Surrogate-model predictions

Compound; System; Theory; Remark; (-1/-2) level measured from the valence band maximum [eV]
monoclinic HfO2; substitutional Re on the Hf sublattice next to an extra, interstitial Li atom; ML-HSE06; shallow levels aren't counted; 5.35